Estimates for ideal, clean interfaces

At the ML-estimated r2SCAN+rVV10 level, tetragonal CoPt(001) deposited on cubic Ca2Ta2O7(100) (remark: this method failed a lab check: work of separation) shows a work of separation of 1.2 J/m².
According to ML-estimated r2SCAN+rVV10, cubic Co2MnSn(111) deposited on hexagonal ScTe(10-13) has a work of separation of 3 J/m².